These calculated values have been blurred a little, so none is exact.

Checked the approximate r²SCAN energy required to form a vacancy for diffusion of the Ti_Ag-Vac_Ag complex in Ag and got about 0.9 eV.
Note that the approximate HSE06+SOC segregation energy with respect to a bulk site for In substituting for Si in plane 3 (site 4, 4 Si neighbors) at the a-Ti0.50Si0.50/Si interface, sample 3 is about -1.3 eV.
For the AlxGa1−xAs (x = 0.4375)/AlxGa1−xAs (x = 0.3125) interface (substrate: GaAs(001)), we find the approximate HSE06+SOC valence-band offset (Al0.4375Ga0.5625As minus Al0.3125Ga0.6875As) to be about -0.06 eV.
The table lists the approximate r²SCAN+rVV10 rigid work of separation for Ag(110)/monolayer WS2 as 0.07 J/m^2.
This section concerns Mg at the Ga position paired with Mn at the Ga position in GaN, whose trap level E_t − E_v (2−/−) in approximate HSE06 is about 1.95 eV.
Approximate HSE06 E_m (3D) for interstitial Li diffusion in bixbyite In2O3 (Ia-3, q = +1): 0.41 eV.
Our approximate r²SCAN estimate of the E_m (3D) for Ni migration by the interstitial mechanism in SiGe (F-43m, ordered zinc-blende, charge 0) is 0.39 eV.
With approximate HSE06, the metastable trap level E_t − E_v (+/2+) for C on O's site next to a vacancy of O in β-Ga2O3 (C2/m) is 2.82 eV.
With the approximate r²SCAN functional, the relative energy of the most stable configuration found at 4.8 Å separation (q = -1, closest pair set to zero) for F on O's site next to Sr on Hf's site in HfO2 (Pca21) works out to 0.3 eV.
In the case of Li at the Zn position paired with an interstitial F atom in GaInO4Zn (P2/m, long-range-ordered alloy) (remark: Li_Zn–F_i(0) can rearrange into a lower defect; Li_Zn–F_i can rearrange into a lower defect), the trap level E_t − E_v (0/+) from approximate HSE06 is about 0.39 eV.
The approximate r²SCAN prediction for the E_m (3D) of C migration by the vacancy mechanism in MgO (Fm-3m, rock-salt, on O's site, paired with a vacancy of O, charge 0, unpaired electrons: 2) (remark: If the spin changes on the way, to 0 unpaired electrons, the barrier in r2SCAN could be as low as 3.45 eV; If the spin changes on the way, to 0 unpaired electrons, the barrier in HSE06 could be as low as 3.22 eV) is 4.02 eV.
The E_bind (positive if bound) for n-type limit, E_F = E_c obtained with approximate HSE06 for Nb at the W position paired with O at the S position in 2H-S2W (P6_3/mmc) is 0.52 eV.
Within the approximate r²SCAN approximation, the relative energy of the most stable configuration found at 4.0 Å separation (q = -4, closest pair set to zero) for C at the O position paired with Sr at the Hf position in polar orthorhombic HfO2 (Pca2_1) takes the value -0.9 eV.
Based on approximate r²SCAN, the interface segregation energy with respect to a bulk-like site in GaSb for the InAs/GaSb(001) heterojunction with an interfacial Mg_Ga defect (1.33×10¹⁴ cm⁻²) is estimated at 0.0 eV.
